Learned estimates of DFT results for known or invented materials:

Formula; Symmetry; Case; Method; Remark; Result
a-Si0.83Mg0.17O1.619N0.141; -; -; ML-r²SCAN; a learned potential made the glass; estimated electronic gap counting tail states 4.03 eV
Na2SrSi5O12; No. 13; Vac_Na; ML-DD-RSH-CAM; further charges may be stable; (+/0) level relative to the valence band maximum 1.19 eV
a-Ga5Si22Te17S56 (at.%); -; -; ML-r2SCAN+rVV10; a learned potential made the glass; formation energy -0.47 eV/atom
Bi2Se2S; Pnma; (100) surface; ML-r2SCAN+rVV10; -; ionization potential 5.54 eV